rhombohedral CuAlO2 (01-12) with a ZnGeN2 (010) overlayer by ML-r2SCAN+rVV10 with HSE06 band edges => hole barrier from ZnGeN2 into CuAlO2 -0.69 eV
LaSF (001) with a hexagonal GaN (10-10) overlayer by ML-r2SCAN+rVV10 with HSE06 band edges => hole barrier from GaN into LaSF 0.25 eV
AlAs (110) with a LiI (110) overlayer by ML-r2SCAN+rVV10 with HSE06 band edges => hole barrier from LiI into AlAs -1.51 eV
Pnma CaSc2O4(100) on R-3m YOF(0001) by ML-r2SCAN+rVV10 with HSE06 band edges => hole barrier from CaSc2O4 into YOF 1.47 eV